Estimates for ideal, clean interfaces

Crystal; Functional; Remark; W_sep [J/m²]
ZnSe(100) grown on RuS₂(100); ML-r2SCAN+rVV10; -; 1.1
HfRu(100) grown on NbRuSb(100); ML-r2SCAN+rVV10; this method failed a lab check: work of separation; 3.5
Nb₄N₅(001) grown on V₃B₄(001); ML-r2SCAN+rVV10; -; 3
I4/mmm Na2HgO2(001) on F-43m BeS(100); ML-r2SCAN+rVV10; -; 1.4
Ta(110) deposited on B-terminated AlB₂(0001); ML-r2SCAN+rVV10; this method has passed no lab check, and failed one on pairs that react; 5.6
MoGe₂(100) grown on Ca₃VN₃(001); ML-r2SCAN+rVV10; this method failed a lab check: work of separation; 1.8
MgAg(110) grown on Hf₃AlN(001); ML-r2SCAN+rVV10; -; 2.3
cubic GaN(111)B grown on KLaO₂(0001); ML-r2SCAN+rVV10; -; 1
VNi₃(101) grown on Ba₂PbO₄(001); ML-r2SCAN+rVV10; this method failed a lab check: work of separation; 3.2
Fm-3m TiC(100) on Fm-3m Al(110); ML-r2SCAN+rVV10; -; 2.2
Al(100) grown on Ba₃As₁₄(010); ML-r2SCAN+rVV10; this method failed a lab check: work of separation; 0.6
SrZn₂As₂(0001) grown on Bi₂Te₂S(0001); ML-r2SCAN+rVV10; -; 0.5
Pt(111) grown on Mg₂NF(101); ML-r2SCAN+rVV10; this method failed a lab check: work of separation; 1.4
Nb₂Se₃(10-1) grown on ZnTe(110); ML-r2SCAN+rVV10; this method failed a lab check: work of separation; 0.3
P41212 Ti5Si4(001) on P4/nmm LaOCl(001); ML-r2SCAN+rVV10; this method failed a lab check: work of separation; 0.7
Ni₃S₂(10-11) grown on RuO₂(110); ML-r2SCAN+rVV10; -; 1.3
FeCo(110) grown on MgV₂O₆(001); ML-r2SCAN+rVV10; this method failed a lab check: work of separation; 1.7
Fm-3m HoTe(100) on P21/c Co2Al9(001); ML-r2SCAN+rVV10; -; 1.8
PbS(100) grown on Ba₂CaWO₆(001); ML-r2SCAN+rVV10; -; 1.1
P21/m Ta2Se3(10-1) on Pm-3m ZrIr3(110); ML-r2SCAN+rVV10; -; 2.1
Ti₂O(10-10) grown on Co₂MnSi(211); ML-r2SCAN+rVV10; -; 4.3
B₆As(10-11) grown on OsAl₂(101); ML-r2SCAN+rVV10; -; 3.5
P4/mmm BaNb4O6(100) on P-3m1 Ag2F(10-10); ML-r2SCAN+rVV10; -; 2.4
Ta(110) deposited on ZnO(10−10); ML-r2SCAN+rVV10; this method failed a lab check: a work of adhesion's change between two substrates; 2.8
Ir(100) grown on YGe₃(021); ML-r2SCAN+rVV10; -; 4.4
PrMg(100) grown on SrS₂(100); ML-r2SCAN+rVV10; this method failed a lab check: work of separation; 2.8
Mo₂C(111) grown on Ir₂P(100); ML-r2SCAN+rVV10; -; 5.2
R-3c LaCuO3(01-12) on Pnma Cr3C(011); ML-r2SCAN+rVV10; -; 6.1
ScGe(001) grown on ZrNi₃(10-11); ML-r2SCAN+rVV10; -; 3.6
NiAl(110) on LiGaO2(100) (β-NaFeO2 structure); ML-r2SCAN+rVV10; this method failed a lab check: a work of adhesion's change between two substrates; 1.9
HoTl(111) grown on MgPd(110); ML-r2SCAN+rVV10; -; 2
Si₃Ge(112) [diamond structure (110)] grown on tetragonal BaTiO₃(110); ML-r2SCAN+rVV10; -; 1.8